Machine-learning estimates for possibly hypothetical materials (not calculations).

* calcium yttrium antimonide (CaY4Sb5) (space group Immm, orthorhombic): ML-r2SCAN+rVV10 rms Fermi velocity 5.63 ×10⁵ m/s
* SbMoV2 (space group P4/mmm, tetragonal): ML-r²SCAN rms Fermi velocity 3.70 ×10⁵ m/s
* YZr2Fe2 (space group I4/mmm): ML-r²SCAN rms Fermi velocity 3.32 ×10⁵ m/s
* HfMn2Fe9 intermetallic (space group R-3m, rhombohedral): ML-r²SCAN rms Fermi velocity 3.03 ×10⁵ m/s
* Al6Cu5Zn intermetallic (space group Immm, orthorhombic): ML-r²SCAN rms Fermi velocity 9.9 ×10⁵ m/s
* Y5ZrMg4 intermetallic (space group P4/mmm, tetragonal): ML-r²SCAN rms Fermi velocity 2.85 ×10⁵ m/s
* Ir2AgZn3 intermetallic (space group Cmmm, orthorhombic): ML-r²SCAN rms Fermi velocity 9.0 ×10⁵ m/s
* Y6Zr4Al7 intermetallic (space group C2221, orthorhombic): ML-r²SCAN rms Fermi velocity 1.89 ×10⁵ m/s
* La3Ag3Al2 intermetallic (space group Pmm2, orthorhombic): ML-r²SCAN rms Fermi velocity 2.97 ×10⁵ m/s
* IrMoGa intermetallic (space group R-3m, rhombohedral): ML-r²SCAN rms Fermi velocity 4.95 ×10⁵ m/s
* BaAg3Ga (space group I4mm): ML-r²SCAN rms Fermi velocity 5.66 ×10⁵ m/s
* Y2SnGe4Si3 (space group P-4m2, tetragonal): ML-r²SCAN rms Fermi velocity 6.98 ×10⁵ m/s
* cobalt manganese sulfide (Co3Mn3S8) (space group R-3m, rhombohedral): ML-r²SCAN rms Fermi velocity 2.45 ×10⁵ m/s
* Ca3LaPd15Au5 intermetallic (space group Pmmm, orthorhombic): ML-r²SCAN rms Fermi velocity 4.00 ×10⁵ m/s
* niobium iridium boride (Nb2IrB2) (space group Cmmm, orthorhombic): ML-r²SCAN rms Fermi velocity 4.75 ×10⁵ m/s
* La5Sc intermetallic (space group P-62m, hexagonal): ML-r²SCAN rms Fermi velocity 2.89 ×10⁵ m/s
* HfBi intermetallic (space group Fm-3m, cubic): ML-r2SCAN+rVV10 rms Fermi velocity 6.10 ×10⁵ m/s
* YPdAgCu intermetallic (space group F-43m, cubic): ML-r²SCAN rms Fermi velocity 7.20 ×10⁵ m/s
* Zr2PtAu intermetallic (space group Amm2, orthorhombic): ML-r²SCAN rms Fermi velocity 3.85 ×10⁵ m/s
* Ta2Rh3Pt4 intermetallic (space group C2/m, monoclinic): ML-r²SCAN rms Fermi velocity 2.86 ×10⁵ m/s
* calcium plutonium aluminum antimonide (Ca15Pu5Al8Sb4) (space group Cc, monoclinic): ML-r²SCAN rms Fermi velocity 1.04 ×10⁵ m/s
* Sc4Zn4Cu6RhAu (space group P-4m2, tetragonal): ML-r²SCAN rms Fermi velocity 4.64 ×10⁵ m/s
* titanium molybdenum carbide (TiMo2C2) (space group C2/c, monoclinic): ML-r²SCAN rms Fermi velocity 3.85 ×10⁵ m/s
* Ca15Ga3Fe4Ni8 intermetallic (space group P4/mmm, tetragonal): ML-r²SCAN rms Fermi velocity 2.34 ×10⁵ m/s